Surrogate-model predictions

ML-estimated HSE06 run on monoclinic HfO2, Ti on Hf's site next to W on Hf's site (remark: shallow levels aren't counted) finished: E_C − ε(-2/-3) = 0.14 eV
ML-predicted HSE06 run on 4H-SiC (P63mc), C vacancy paired with an extra, interstitial Na atom (remark: shallow levels aren't counted) finished: transition level above valence band (+3/+2) = 0.85 eV